Estimated by a model fitted to DFT

compound  symmetry  system  theory  result
quartz (SiO2)  P3221  complex of a single O interstitial and C on the O sublattice at nearest-neighbour separation  ML-estimated HSE06  binding energy (positive if they attract) (C_O(0) + O_i(-2) → C_O–O_i(-2)) 1.39 eV
corundum (Al2O3)  -  As at a site normally held by O adjacent to Ga occupying one Al site  surrogate HSE06  reaction energy gain for As_O(+3) + Ga_Al(0) → As_O–Ga_Al(+3) 0.57 eV
bixbyite In2O3  -  substitutional La on the In site adjacent to the Ca_In substitutional defect  ML-predicted HSE06  binding energy (positive if they attract) (Fermi level at the conduction band's bottom) 0.04 eV
β-Ga2O3  C2/m  1NN complex of a single O interstitial with substitutional W on the Ga site  ML-HSE06  binding energy of the +1 complex 1.45 eV
4H-SiC  -  interstitial Fe atom directly beside a single As atom replacing Si  estimated HSE06  energy released by the reaction As_Si(+1) + Fe_i(+1) → As_Si–Fe_i(+2) -0.56 eV
2H-WSe2  P63/mmc  interstitial Fe next to interstitial H  ML-predicted HSE06  association energy for Fe_i(+1) + H_i(+1) → Fe_i–H_i(+2) -0.28 eV
2H-MoS2  -  Ba occupying one Mo site with one Re atom in place of a host Mo atom as its nearest neighbour  estimated HSE06  pair binding energy for a Fermi level at the conduction band's bottom 0.54 eV
HfZrO4  Pc  Sr on the Hf site beside Lu in place of one Zr atom, an ordered alloy  estimated HSE06  complex binding energy with E_F at mid-gap -0.29 eV
3C-GaP  -  As_P-S_P pair  surrogate HSE06  binding energy when E_F lies at the valence band's top -0.02 eV
diamond (C)  -  complex of a single O interstitial and Au on the C sublattice at nearest-neighbour separation  ML-HSE06  binding energy (positive if they attract) (Au_C(0) + O_i(0) → Au_C–O_i(0)) 2.68 eV
silicon  -  I on the Si sublattice paired with the Cr interstitial at nearest-neighbour distance  estimated HSE06  binding energy (positive if they attract) (between neutral defects) 1.05 eV
monoclinic HfO2  -  extra, interstitial lithium atom beside substitutional bromine on the oxygen sublattice  ML-predicted HSE06  binding energy for all-neutral constituents 0.84 eV
In0.5Ga0.5As, with In and Ga in alternate (001) planes (the real alloy is mostly random)  -  substitutional Y on the Ga site adjacent to a single Fe atom replacing Ga  estimated HSE06  binding energy of the complex formed via Fe_Ga(0) + Y_Ga(0) → Fe_Ga–Y_Ga(0) 0.06 eV
wurtzite GaN  P63mc  Ti_Ga substitutional defect next to substitutional Cd on the Ga site  ML-estimated HSE06  reaction energy gain for Cd_Ga(0) + Ti_Ga(+1) → Cd_Ga–Ti_Ga(+1) 0.25 eV
ZnTe  F-43m  complex of P substituting for Zn and Zr in place of one Zn atom  surrogate HSE06  reaction energy gain for P_Zn(+1) + Zr_Zn(+2) → P_Zn–Zr_Zn(+3) -0.33 eV
alpha-SnO  P4/nmm  S_O substitutional defect and substitutional Na on the Sn site on neighbouring sites  surrogate HSE06  binding energy, neutral complex from neutral partners 0.34 eV
InGaZnO4  P2/m  complex of Si at a Ga site and a Ta atom occupying a Ga site, an ordered alloy  ML-estimated HSE06  neutral binding energy -0.41 eV
cubic BAs  F-43m  Se in place of one As atom next to a Ti atom occupying a B site  ML-HSE06  binding energy (Fermi level at mid-gap) 0.35 eV
C-type Sc2O3  -  C on O's site next to a vacancy of Sc  ML-estimated HSE06  binding energy of the -1 complex 3.63 eV
zinc-blende GaAs  -  Sr_Ga substitution beside a Se_As substitution  ML-predicted HSE06  binding energy (positive if they attract) (Se_As(+1) + Sr_Ga(-1) → Se_As–Sr_Ga(0)) 0.69 eV
ZB InP  -  Cr_i-F_i complex  surrogate HSE06  binding energy for Cr_i(+1) + F_i(-1) → Cr_i–F_i(0) 0.66 eV
cubic Y2O3  -  N_O-Sc_Y pair  ML-HSE06  binding energy (attraction positive) for N_O(0) + Sc_Y(0) → N_O–Sc_Y(0) 0.22 eV
tetragonal SrTiO3  -  O interstitial beside N at an O site  estimated HSE06  binding energy of the complex formed via N_O(+4) + O_i(0) → N_O–O_i(+4) 0.89 eV
wurtzite AlN  P63mc  one Co atom in an interstitial position next to a single Al vacancy  ML-predicted HSE06  binding energy for all-neutral constituents 6.88 eV
β-Si3N4  -  cadmium at a silicon site next to a lithium atom at an interstitial site  ML-HSE06  complex binding energy for total charge +1 0.5 eV
α-quartz GeO2  P3121  complex of a Cl atom at an interstitial site and a Fe_i interstitial  ML-predicted HSE06  fixed-charge binding energy for Cl_i(+1) + Fe_i(+2) → Cl_i–Fe_i(+3) -1.09 eV
2H-WS2  P63/mmc  Ga_W substitutional defect immediately neighbouring the Nb_W substitutional defect  ML-HSE06  complex binding energy for total charge -1 0.06 eV
zircon, ZrSiO4  -  Li_Zr-Nb_Si pair  ML-predicted HSE06  charge-conserving binding energy for Li_Zr(+1) + Nb_Si(+1) → Li_Zr–Nb_Si(+2) 0.18 eV
wurtzite ZnO  -  Ga substituting for Zn as a nearest neighbour of one N atom in an interstitial position  estimated HSE06  complex binding energy, Ga_Zn(+1) + N_i(+1) → Ga_Zn–N_i(+2) -0.6 eV
rutile (TiO2)  -  Zr_Ti-Cr_i complex  ML-predicted HSE06  complex binding energy, Zr_Ti(0) + Cr_i(+3) → Zr_Ti–Cr_i(+3) 0.04 eV
m-ZrO2  -  Ca at a Zr site paired with interstitial Co  ML-predicted HSE06  pair binding energy for a Fermi level at mid-gap 1.26 eV
rock-salt MgO  -  Na_Mg-Se_O complex  ML-HSE06  energy gain upon Na_Mg(-1) + Se_O(+1) → Na_Mg–Se_O(0) 0.78 eV